compound  space group  case  theory  remark  transition level above valence band (0/-1) [eV]
CaSiO3  C2/c  Se on Ca's site  ML-r2SCAN with HSE06 band edges  further charges may be stable  4.42
zinc platinum fluoride (ZnPtF6)  #148  substitutional Tm impurity at the Pt site  ML-HSE06  further charges may be stable; 4f levels left out  0.59
Si3P4  #215  substitutional O impurity at the P site  ML-HSE06  further charges may be stable  0.93
calcium aluminum niobium oxide (CaAlNbO5)  #15  substitutional Cr impurity at the Al site  ML-DD-RSH-CAM  further charges may be stable  4.82
Cd5OTe4  #119  substitutional Sb impurity at the Cd site  ML-r2SCAN with HSE06 band edges  further charges may be stable  1.09
Zn4Se3O  Pmn21  P on Se's site  ML-r2SCAN+rVV10 with HSE06 band edges  further charges may be stable  0.49
HgCu2SiSe2S2  #42  substitutional Li impurity at the Hg site  ML-HSE06  further charges may be stable  0.05
Ca4As2Se  #122  substitutional Li impurity at the Ca site  ML-r2SCAN+rVV10 with HSE06 band edges  further charges may be stable  0.09
chalcopyrite AlCuTe2  -  native Te interstitial  ML-r2SCAN with HSE06 band edges  further charges may be stable  1.47
TeSe5  #5  substitutional Br impurity at the Se site  ML-r2SCAN+rVV10 with HSE06 band edges  further charges may be stable  0.95
lanthanum fluoride (LaF3)  #165  native La interstitial  ML-r2SCAN with HSE06 band edges  further charges may be stable  8.23
Sn2Na3ClF6  #167  H in an interstitial position  ML-r2SCAN with HSE06 band edges  further charges may be stable  2.69
Cu2CdGeS4  Pmn21  P on S's site  ML-DD-RSH-CAM  further charges may be stable  1.23
indium gallium arsenide (InGa7As8)  #216  substitutional Cr impurity at the In site  ML-r2SCAN with HSE06 band edges  further charges may be stable  0.74
CaBi2GaO6  R3  La on Ca's site  ML-HSE06  further charges may be stable  1.54
lithium osmium oxide (Li7OsO6)  #173  missing O atom  ML-r2SCAN with HSE06 band edges  further charges may be stable  2.80
HgCu2SiTe2S2  #5  substitutional Mg impurity at the Hg site  ML-HSE06  further charges may be stable  1.37
strontium yttrium aluminum oxide (Sr6Y2Al4O15)  #5  substitutional Zr impurity at the Y site  ML-DD-RSH-CAM  further charges may be stable  6.97
gold scandium oxide (Au3ScO6)  #2  substitutional C impurity at the O site  ML-HSE06  further charges may be stable  1.70
strontium calcium aluminum arsenide (Sr2CaAl2As4)  #12  missing Sr atom  ML-HSE06  further charges may be stable  0.01
C6H4RbSeO3  #14  missing H atom  ML-r2SCAN+rVV10 with HSE06 band edges  further charges may be stable  1.92
Li2OHI  #62  substitutional Co impurity at the Li site  ML-HSE06  further charges may be stable  5.21
ZrThSi2C2O12  #157  substitutional Al impurity at the C site  ML-DD-RSH-CAM  further charges may be stable  3.21